# Properties predicted by machine learning for possibly hypothetical materials (not first-principles results)

Calculations on trigonal Hf6Al2CN (P-3m1, trigonal) with ML-r2SCAN meta-GGA yield a DOS at EF of 0.582 per eV per atom.

With ML-r2SCAN meta-GGA, we obtain for orthorhombic Sc4NbB15C4 (Imm2, orthorhombic) a second-order elastic constant C44 of 182.6 GPa.

Calculations on CuAuTe4 (P2/c) with ML-r2SCAN meta-GGA yield a 450 nm reflectance of 52.3 %.

Calculations on monoclinic Gd4Ga4O11 (Pm, monoclinic) with ML-r2SCAN meta-GGA yield a vm of 3.56 km s⁻¹.

Calculations on tetragonal BaIrPdGe2 (P4/nmm, tetragonal) with ML-r2SCAN meta-GGA yield an electronic density of states at the Fermi level N(EF) of 0.584 per eV per atom.

Calculations on amorphous Al93Zn7 oxide with ML-r2SCAN with HSE06's shift (remark: a learned potential made the glass; this method failed a lab check) yield a n at 633 nm of 1.686.

Calculations on rhombohedral K2Ge(OH)6 (R-3, rhombohedral) with ML-r2SCAN with spin–orbit coupling yield a k-linear spin-splitting coefficient of the valence band of 0.0000 eV Å.

Calculations on trigonal Mn3Al2Cr3InN3 (P-3m1, trigonal) with ML-r2SCAN meta-GGA yield a universal elastic anisotropy index of 0.058.

With ML-r2SCAN meta-GGA, we obtain for orthorhombic Ce3Ni6Ga5 (Immm, orthorhombic) a resistivity–mean free path product (ρλ) of 20.5 ×10⁻¹⁶ Ω m².

With ML-r2SCAN meta-GGA, we obtain for triclinic Ca6Ni5Al2Si11O36 (P1, triclinic) an E_coh of 6.15 eV/atom.

Calculations on tetragonal FH6AsO4 (I-42d, tetragonal) with ML-HSE06 hybrid DFT yield an αe of 8.1 Å³ per formula unit.

With ML-r2SCAN meta-GGA, we obtain for rhombohedral Ba2NiB10 (R-3c, rhombohedral) a 450 nm reflectance of 35.2 %.

With ML-HSE06 with spin–orbit coupling, we obtain for the In0.1875Al0.75Ga0.0625As/In0.75Al0.25P heterojunction, coherently strained to (001)-oriented GaAs an estimated Eg(In0.75Al0.25P) of 2.02 eV.

Calculations on monoclinic Li2CeGdSe4 (P2/m, monoclinic) with ML-r2SCAN+rVV10 yield an energy separation to the next conduction band of the same spin of 0.07 eV.

With ML-r2SCAN meta-GGA, we obtain for orthorhombic CuMnPS4 (Imma, orthorhombic) a spin polarisation of the current of 86 %.

With ML-r2SCAN shifted to the HSE06 gap with spin–orbit coupling, we obtain for monoclinic K2Cr2(SeO3)3F2 (Cm, monoclinic) an estimated blueshift of the absorption onset from the bandgap of 0.183 eV.